compound & theory & remark & n-type Schottky barrier [eV] \\
\hline
ScNi2Ga deposited on ZnO(000-1) & ML-r²SCAN with HSE06 band edges & this method failed a lab check & -0.1 \\
NbGe2 deposited on diamond(001) & ML-r²SCAN with HSE06 band edges & this method failed a lab check & 4.2 \\
NbCo2Ga on Si(001) & ML-r²SCAN with HSE06 band edges & this method failed a lab check & 0.4 \\
Mg5Ga2 on Ge(001) & ML-r²SCAN with HSE06 band edges & this method failed a lab check & 0.4 \\
ErS deposited on InGaAs2(001) & ML-r²SCAN with HSE06 band edges & this method failed a lab check; 4f levels left out & -0.1 \\
Ta5As4 on Si(110), with segregated Mo & ML-r²SCAN with HSE06 band edges & this method failed a lab check & 0.5 \\
FeNi deposited on ZnTe(001) & ML-r²SCAN with HSE06 band edges & this method failed a lab check & 1.4 \\
IrO2 deposited on F-terminated diamond(111) & ML-r²SCAN with HSE06 band edges & this method failed a lab check & 2.2 \\
TiNi2Ga deposited on Ge(001) & ML-r²SCAN with HSE06 band edges & this method failed a lab check & 0.4 \\
Zr3In on β-Ga2O3(010) & ML-r²SCAN with HSE06 band edges & this method failed a lab check & 0.1 \\
PdGa5 on CdS(0001) & ML-r²SCAN with HSE06 band edges & this method failed a lab check & 0.2 \\
Pt3Ga deposited on In2AsP(001) & ML-r²SCAN with HSE06 band edges & this method failed a lab check & 0.1 \\
LaCu2 on BeTe(110) & ML-r²SCAN with HSE06 band edges & this method failed a lab check & 1.3 \\
ZrFe2 deposited on AlGaN2(10-10) & ML-r²SCAN with HSE06 band edges & this method failed a lab check & 1.8 \\
Ni2Si deposited on AlGaN2(000-1) & ML-r²SCAN with HSE06 band edges & this method failed a lab check & 1.8 \\
Ta5Si3 deposited on AlN(0001) & ML-r²SCAN with HSE06 band edges & this method failed a lab check & 2.5 \\